These calculated values have been blurred a little, so none is exact

approximate HSE06 run on monoclinic HfO2, Mg at a site normally held by Hf next to Lu at a site normally held by Hf (remark: the host may rearrange around Lu_Hf–Mg_Hf(+1); the host may rearrange around Mg_Hf(+1)) finished: binding energy for Lu_Hf(0) + Mg_Hf(+1) → Lu_Hf–Mg_Hf(+1) = 0.31 eV